Estimates for ideal, clean interfaces

* MoP(10-11)/KN3(112) interface: estimated r2SCAN+rVV10 (remark: this method failed a lab check: work of separation) interface separation energy 0.94 J/m^2
* Hf3AlN(001)/Al(110) interface: estimated r2SCAN+rVV10 interface separation energy 2.75 J/m^2
* KI(110)/Bi2TeO5(100) interface: estimated r2SCAN+rVV10 interface separation energy 0.26 J/m^2
* LuPd(110)/Ge(100) interface: estimated r2SCAN+rVV10 (remark: this method failed a lab check: work of separation) interface separation energy 2.1 J/m^2
* TiSi(001)/CaBr2(010) interface: estimated r2SCAN+rVV10 (remark: this method failed a lab check: work of separation) interface separation energy 0.69 J/m^2
* MoC(10-10)/ErSb(100) interface: estimated r2SCAN+rVV10 interface separation energy 2.05 J/m^2
* NiTe2(0001)/tetragonal MoO2(101) interface: estimated r2SCAN+rVV10 interface separation energy 0.75 J/m^2
* Pt(100)/ZrN(100) interface: estimated r2SCAN+rVV10 interface separation energy 3.89 J/m^2
* Pm-3n W(100) on I4/mmm Mn2Au(001): estimated r2SCAN+rVV10 interface separation energy 4.63 J/m^2
* WSi2(110)/InSbS3(001) interface: estimated r2SCAN+rVV10 (remark: this method failed a lab check: work of separation) interface separation energy 1.01 J/m^2
* KLaO2(10-14)/cubic CdSe(110) interface: estimated r2SCAN+rVV10 interface separation energy 0.56 J/m^2
* CuScO2(11-20)/Cu2CdSnS4(001) interface: estimated r2SCAN+rVV10 interface separation energy 0.77 J/m^2